crystal & space group & method & net magnetic moment μ [μB/atom] \\
\hline
ZrAsNb$_{3}$ & No. 63 & ML-r²SCAN & 0.000 \\
Ti12In10Co6SnPd & Cmmm & ML-r²SCAN & 0.001 \\